ordered Sn0.25Ge0.25Si0.5 in P-1 was studied in ML-r2SCAN, where its formation enthalpy equals 0.06 eV per atom.

Within ML-r2SCAN+rVV10, single-layer BiOBr in contact with Sn(100) is found to have a rigid work of separation of 0.28 J/m^2.

Within ML-r2SCAN+rVV10, TiN(001) on TiSi2(010) (C54 structure) (remark: this method failed a lab check) is found to have an interfacial work of separation of 1.68 J/m^2.

Within ML-r2SCAN, Ge and Pt on each other's sites in BaPt2Ge2 in I4/mmm (charge: 0) is found to have a formation energy of a close antisite pair of 1.21 eV.

Within ML-r2SCAN, BaMg6In2 in P4/mmm is found to have a formation enthalpy of -0.22 eV per atom.

A neutral V_O center in LiFePuO6 in P42nm (O-rich conditions) was studied in ML-r2SCAN, where its E_f equals 0.73 eV.

Within an ML model of the study of a defect (r2SCAN, against HSE06's band edges), a Sn_La center in CsLaTh2O6 in P21/m (remark: further charges may be stable) is found to have a ΔH_f of the defect at E_F = E_VBM + E_g/2 in its most favorable growth limit of 1.07 eV.

Within ML-r2SCAN+rVV10, the BaSrIn4Se8 (001) surface in P1 (from the bulk band edges) is found to have an ionization energy of 4.98 eV.

Within ML-r2SCAN, the KBaNbO4 (11-2) surface in P21/m is found to have a surface energy per unit area of 0.36 J/m^2.

BaSeO3 in P21/m was studied in ML-r2SCAN+rVV10, where its compression modulus equals 55 GPa.

Within ML-r2SCAN+rVV10, ScPS3 in Pnma (T = 300 K) is found to have a lattice contribution to thermal conductivity in the isotopically pure limit of 5.6 W m-1 K-1.

the AuYO2 (01-12) surface in R-3m was studied in ML-r2SCAN+rVV10, where its ionization energy equals 5.09 eV.

Within ML-r2SCAN with HSE06 band edges, GdSi in contact with AlN(000-1) (remark: this method failed a lab check; 4f levels left out) is found to have an electron Schottky barrier of 2.77 eV.

Rh4Pd6SnSi5 in Pm was studied in ML-PBEsol, where its predicted energy gap equals 0.00 eV.

the Ga0.5625In0.4375P/GaP heterojunction (substrate: In0.3125Ga0.6875P(001)) was studied in ML-HSE06 + SOC (remark: this method failed a lab check), where its valence-band offset (In0.4375Ga0.5625P minus GaP) equals -0.09 eV.

Within ML-r2SCAN with HSE06 band edges, PtAl2 in contact with Ge(110) (remark: this method failed a lab check) is found to have an electron Schottky barrier of 0.65 eV.